Neural-network predictions for real and hypothetical materials.

Crystal & Space group & Method & Interband ε2 at 2 eV \\
\hline
TaOSi & Cmcm & ML-r2SCAN meta-GGA & 13 \\
Sc6Mg5As & Cmmm & ML-r2SCAN meta-GGA & 17 \\
Cr6NiRh5 & Immm & ML-r2SCAN meta-GGA & 28 \\
Ir2NiSc & P4/mmm & ML-r2SCAN meta-GGA & 25 \\
Li3Ni4Al2 & P-3m1 & ML-r2SCAN meta-GGA & 13 \\
SrAl2Sn2 & R3m & ML-r2SCAN meta-GGA & 20 \\
La15Mn12Al21Au14C6 & Amm2 & ML-r2SCAN meta-GGA & 19 \\
Ba2RhPd3Ga2 & P3m1 & ML-r2SCAN meta-GGA & 11 \\
Ag6TlSe & Cmcm & ML-r2SCAN+rVV10 & 17 \\
YAs2S & C2/m & ML-r2SCAN meta-GGA & 9 \\
Cu2AuZn2 & C2/m & ML-r2SCAN meta-GGA & 4.6 \\
Sc2RuAuN & P4/mmm & ML-r2SCAN meta-GGA & 16 \\